Calculated results with some random noise added

Formula, System, Functional, Transition level for +1/-1 relative to the VBM [eV]
low quartz (SiO2), complex of Zr replacing a Si atom and a H interstitial, approximate HSE06, 4.84